Values estimated by a neural network for known or invented materials:

1. TmCu4Be in R3m, rhombohedral: ML-r2SCAN meta-GGA daylight through a 10 nm film 32.8 %
2. Ba3Mg2InGa9Ag2 in Cmmm, orthorhombic: ML-r2SCAN meta-GGA daylight through a 10 nm film 21.4 %
3. Ta14NbNi in Cmmm, orthorhombic: ML-r2SCAN meta-GGA daylight through a 10 nm film 26.1 %
4. BaCu8SnAs2P2 in P-3m1, trigonal: ML-r2SCAN meta-GGA daylight through a 10 nm film 30.6 %
5. Y2ThNi2 in Immm, orthorhombic: ML-r2SCAN meta-GGA daylight through a 10 nm film 23.3 %
6. NaSn2Te3 in C2/m, monoclinic: ML-r²SCAN+rVV10 daylight through a 10 nm film 27.4 %
7. TiIr4P12 in Im-3, cubic: ML-r2SCAN meta-GGA daylight through a 10 nm film 28.6 %
8. Mg2ZnCo4Tc8P6 in P42/mnm, tetragonal: ML-r2SCAN meta-GGA daylight through a 10 nm film 19.4 %
9. LaNi4Sb2 in P42/mnm: ML-r2SCAN meta-GGA daylight through a 10 nm film 32.3 %
10. Mn3Nb in R-3m, rhombohedral: ML-r2SCAN meta-GGA daylight through a 10 nm film 18.6 %
11. Y3NiZn3 in Imm2, orthorhombic: ML-r2SCAN meta-GGA daylight through a 10 nm film 36.0 %
12. La2BiPd3 in Pmm2: ML-r2SCAN meta-GGA daylight through a 10 nm film 29.0 %
13. SrPt4Rh12 in Im-3, cubic: ML-r2SCAN meta-GGA daylight through a 10 nm film 15.1 %
14. BaPd2Ga in R-3m, rhombohedral: ML-r2SCAN meta-GGA daylight through a 10 nm film 46.5 %
15. Be2Ru2Sn in P4/mbm, tetragonal: ML-r2SCAN meta-GGA daylight through a 10 nm film 26.0 %
16. CaCo2SiN in P63/mmc, hexagonal: ML-r2SCAN meta-GGA daylight through a 10 nm film 30.8 %
17. Ti7Se12 in P-31m, trigonal: ML-r2SCAN meta-GGA daylight through a 10 nm film 46.7 %
18. Mn3Ag4Ge2Pd3 in R-3m, rhombohedral: ML-r2SCAN meta-GGA daylight through a 10 nm film 33.5 %
19. Sm4Ir7Ge6 in Im-3m, cubic: ML-r2SCAN meta-GGA daylight through a 10 nm film 17.3 %
20. Sc8Te in P-62m, hexagonal: ML-r2SCAN meta-GGA daylight through a 10 nm film 26.3 %
21. NaCu2 in Fd-3m: ML-r2SCAN meta-GGA daylight through a 10 nm film 37.5 %
22. La2MgAgIrPt in Amm2, orthorhombic: ML-r2SCAN meta-GGA daylight through a 10 nm film 30.4 %
23. Sc2Hf3TaN6 in C2/m, monoclinic: ML-r2SCAN meta-GGA daylight through a 10 nm film 56.3 %
24. ZrCo2Pd in P4/mmm: ML-r2SCAN meta-GGA daylight through a 10 nm film 10.5 %